# Properties predicted by machine learning for materials that may not exist (not calculations)

At the ML-r²SCAN+rVV10 shifted to the HSE06 gap level, C9H8SnN4O3 (#2) shows a birefringence at long wavelengths of 0.5. According to ML-r²SCAN+U shifted to the HSE06 gap, Cs2PaOCl5 (I4mm) has a birefringence at long wavelengths of 0.012. At the ML-r²SCAN+U shifted to the HSE06 gap level, BaZnSeSO8 (#119) shows a birefringence at long wavelengths of 0.03. According to ML-r²SCAN+rVV10 shifted to the HSE06 gap, K2LiLaBr6 (R3) has a birefringence at long wavelengths of 0.008. At the ML-r²SCAN+rVV10 shifted to the HSE06 gap level, CaGaScSe4 (#11) shows a birefringence at long wavelengths of 0.13. According to ML-r²SCAN shifted to the HSE06 gap, Mg6Ti2SnO12 (#5) has a birefringence at long wavelengths of 0.05. At the ML-r²SCAN shifted to the HSE06 gap level, ordered Cs0.5Li1.5TeO2F2 (#176) shows a birefringence at long wavelengths of 0.09. At the ML-r²SCAN shifted to the HSE06 gap level, Ra3Sc2S6 (#139) shows a birefringence at long wavelengths of 0.06. At the ML-r²SCAN shifted to the HSE06 gap level, Mg2Zr4Cd2CuO14 (C2/m) shows a birefringence at long wavelengths of 0.3. According to ML-r²SCAN+rVV10 shifted to the HSE06 gap, GdHICl (P63mc) has a birefringence at long wavelengths of 0.06. At the ML-r²SCAN+rVV10 shifted to the HSE06 gap level, MgHg2Te3 (#9) shows a birefringence at long wavelengths of 0.016. At the ML-r²SCAN+rVV10 shifted to the HSE06 gap level, C24H38Cu4I6Bi4O4 (P-1) shows a birefringence at long wavelengths of 0.12.